A fitted model's guesses for real and hypothetical materials (not calculations):

Ca5GeBr12 (space group C2/m) / ML-r2SCAN+rVV10 / distance to the next valence band 0.693 eV